* PdSn/AlSb(001): ML-r²SCAN interfacial energy per unit area (γ_int) 0.5 J/m²